compound	symmetry	method	remark	result
interface of β-Al1.25In0.5Ga0.25O3 with β-Al0.75In0.5Ga0.75O3, (010) orientation, at the in-plane lattice constant of β-In0.25Ga1.75O3	-	an ML model of a dielectric-dependent hybrid+SOC	this method failed a lab check	valence band discontinuity ΔEv (positive if higher in β-Al1.25In0.5Ga0.25O3) -0.17 eV
amorphous Hf60Zr24La16 oxide	-	ML-r2SCAN+rVV10	a learned potential made the glass	dens. 7.95 g/cc
crystalline HfMoC2–amorphous Al2O3 interface	-	ML-r2SCAN	a learned potential made the glass; this method failed a lab check	WF_eff 3.92 eV
Si5Sc4Pt4	I4/m	ML-r2SCAN	-	estimated Eg 0.00 eV
interface of AgTa0.75Nb0.25O3 with BaHf0.75Ti0.25O3, (001) orientation, at the in-plane lattice constant of PbHf0.5Ge0.5O3	-	an ML model of a dielectric-dependent hybrid+SOC	this method failed a lab check	valence band discontinuity ΔEv (positive if higher in AgTa0.75Nb0.25O3) 0.84 eV
RaCa5O6	C2/m	ML-r2SCAN	-	CBM effective mass 0.61 m₀
NdO2Se	No. 70	ML-r2SCAN+rVV10	-	modulus of rigidity (G) 31.9 GPa
Te0.84Ti0.16O2 glass	-	ML-r2SCAN with HSE06's shift	a learned potential made the glass; this method failed a lab check	estimated optical band gap Eg from the Tauc plot 3.53 eV